# Estimates from a network trained on simulations for real and hypothetical materials

PbZr0.25Sn0.75O3/PbHf0.5Sn0.5O3 on Ba0.5Pb0.5SnO3(001); an ML model of a dielectric-dependent hybrid + spin-orbit coupling (remark: this method failed a lab check); Ec(PbHf0.5Sn0.5O3) - Ec(PbZr0.25Sn0.75O3): 0.09 eV
YInO3/BiScO3 on Y0.5Bi0.5ScO3(001); an ML model of a dielectric-dependent hybrid + spin-orbit coupling (remark: this method failed a lab check); Ec(BiScO3) - Ec(YInO3): -0.63 eV